Machine-learning estimates, not calculations

| Compound | Case | Method | Remark | Ε(+1/-1) above the valence band maximum [eV] |
|---|---|---|---|---|
| monoclinic HfO2 | complex of an interstitial H atom and one Be atom in an interstitial position at nearest-neighbour separation | ML-estimated HSE06 | shallow levels aren't counted | 4.88 |